Neural-network predictions for materials that may not exist (not simulated directly).

amorphous Si83La17 oxynitride with 32% N by an ML model of a learned potential => mass density 3.3 g/cm³
27.4Ta2O5·20.7La2O3·28.1SrO·23.7SiO2 glass by an ML model of a learned potential => mass density 6.0 g/cm³
Si0.69Y0.31O1.71N0.09 glass by an ML model of a learned potential => mass density 3.2 g/cm³
27.4Al2O3·54.8MgO·17.8SiO2 glass by an ML model of a learned potential => mass density 2.8 g/cm³
amorphous Si16Ge7As3Te74 by an ML model of a learned potential => mass density 4.9 g/cm³
Si9S91 glass by an ML model of a learned potential => mass density 1.9 g/cm³
66SiO2·34SrO glass by an ML model of a learned potential => mass density 3.1 g/cm³
amorphous Si85Al15 oxide by an ML model of a learned potential => mass density 2.2 g/cm³
40.9Al2O3·42.5SiO2·16.5Ta2O5 glass by an ML model of a learned potential => mass density 3.8 g/cm³
amorphous Sb64Mg36 oxide by an ML model of a learned potential => mass density 4.2 g/cm³
amorphous Si23Te17Hg60 by an ML model of a learned potential => mass density 5.1 g/cm³
amorphous Se74Mg26 oxynitride with 32% N by an ML model of a learned potential => mass density 3.7 g/cm³
76.5SiO2·14.8Ta2O5·8.6Sc2O3 glass by an ML model of a learned potential => mass density 3.6 g/cm³
Si0.63Y0.32Al0.05O0.907N0.605 glass by an ML model of a learned potential => mass density 3.6 g/cm³
56.6Y2O3·20.4Al2O3·23SiO2 glass by an ML model of a learned potential => mass density 4.4 g/cm³
61.1Al2O3·15.9Ta2O5·15.9SiO2·7.1TiO2 glass by an ML model of a learned potential => mass density 4.0 g/cm³
amorphous Si43Ta35Mg22 oxynitride with 40% N by an ML model of a learned potential => mass density 5.1 g/cm³
Ga12Ge12S76 glass by an ML model of a learned potential => mass density 2.5 g/cm³
amorphous Si56Al39La5 oxynitride with 33% N by an ML model of a learned potential => mass density 3.0 g/cm³
Si0.77Al0.23O1.442N0.295 glass by an ML model of a learned potential => mass density 2.5 g/cm³
74.6SiO2·18.3La2O3·7.1TiO2 glass by an ML model of a learned potential => mass density 3.7 g/cm³
Ga0.63Al0.37O1.186N0.209 glass by an ML model of a learned potential => mass density 3.9 g/cm³
(La2O3)0.88(Al2O3)0.12 glass by an ML model of a learned potential => mass density 5.7 g/cm³
Si13As11Se76 glass by an ML model of a learned potential => mass density 3.7 g/cm³